Surrogate-model predictions

compound; method; remark; work of separation [J/m²]
PrB₆(111) (Pm-3m)/WB₂(10-12) (P6₃/mmc) stack; ML-predicted r2SCAN+rVV10; -; 2.45
Zr₃AlN(010) (Cmcm)/TaN(100) (Fm-3m) stack; ML-predicted r2SCAN+rVV10; -; 3.27
Ti₂InN(0001) (P6₃/mmc)/K₃Bi(10-10) (P6₃/mmc) stack; ML-predicted r2SCAN+rVV10; this method failed a lab check: work of separation; 1.08
Ti-terminated Ti₂GaC(0001)/Cd(0001) interface; ML-predicted r2SCAN+rVV10; this method has passed no lab check, and failed one on pairs that react; 3.12
P63/mmc Zr2InN(0001) on Pm-3m TmIn3(111); ML-predicted r2SCAN+rVV10; -; 3.13
O-terminated PdCoO₂(0001)/Cd(0001) interface; ML-predicted r2SCAN+rVV10; this method has passed no lab check, and failed one on pairs that react; 2.5
LaTe(100) (Fm-3m)/CsCuO(100) (Cmcm) stack; ML-predicted r2SCAN+rVV10; this method failed a lab check: work of separation; 0.82
B₁₃C₂(01-15) (R-3m)/Pa(110) (I4/mmm) stack; ML-predicted r2SCAN+rVV10; -; 4.48
FeNi₃(110) (Pm-3m)/Cu(100) (Fm-3m) stack; ML-predicted r2SCAN+rVV10; -; 4.01
V(100) (Im-3m)/PdSe₂(001) (Pbca) stack; ML-predicted r2SCAN+rVV10; this method failed a lab check: work of separation; 3.42
Pa-3 PdSb2(100) on Pm-3m FeRh(100); ML-predicted r2SCAN+rVV10; -; 2.73
SiC₂N₄(111) (Pn-3m)/K₂Pt(111) (Fm-3m) stack; ML-predicted r2SCAN+rVV10; -; 1.23